Ac2HPO2 [Cm] by ML-r2SCAN → effective hole mass for density of states calculations 2.55 m_0